Properties predicted by machine learning for materials that may not exist (not calculations)

Al$_{3}$CuGe$_{2}$Tb$_{3}$ [P-62m] by ML-DFT-r2SCAN => compression modulus 90 GPa
ZnGaGeN3 [Cc] by ML-DFT-r2SCAN => compression modulus 189 GPa
Bi$_{2}$CaRuSe$_{6}$ [C2] by ML-DFT-r2SCAN => compression modulus 33 GPa
AgGaGe$_{4}$Y$_{4}$ [P4/m] by ML-DFT-r2SCAN => compression modulus 85 GPa